Surrogate-model predictions

Compound & System & Theory & Binding energy for E_F pinned at mid-gap [eV] \\
\hline
rhombohedral perovskite LaAlO3 & substitutional Cl on the O site paired with substitutional Sn on the La site at nearest-neighbour distance & ML-predicted HSE06 & 0.38 \\